A fitted model's guesses for possibly hypothetical materials (not calculations)

Compound, Space group, Method, Highest longitudinal-optic (LO) polar mode frequency [cm^-1]
Ba2MnHfSe5, "Cmc21, #36", ML-r2SCAN+rVV10 and r2SCAN, 261
SrSc2O4, Cmc21, ML-r2SCAN+U and HSE06, 720
CdAl2Cl8, "C2/c, #15", ML-r2SCAN and r2SCAN+rVV10, 564
Na4Zr9Mn2N6O13, "C2/c, #15", ML-r2SCAN+U and HSE06, 786
Ti3Fe3AlSb3, "Imm2, #44", ML-r2SCAN and r2SCAN+rVV10, 383
Na12NiBi4Pt3, "Pmmn, #59", ML-r2SCAN and r2SCAN+rVV10, 226
PtTeO3, "C2, #5", ML-r2SCAN+U and HSE06, 761
Sr9HgSe3S7, "P-1, #2", ML-r2SCAN+rVV10 and r2SCAN, 279
CsAl5Se8, C2/m, ML-DFT-r2SCAN, 411
Ca2Ta6O15(TeO3)2, "C2/m, #12", ML-DFT-r2SCAN, 981
MgW2O6, "C2/m, #12", ML-r2SCAN+U and HSE06, 846
CsGa5Se8, "C2/m, #12", ML-DFT-r2SCAN, 298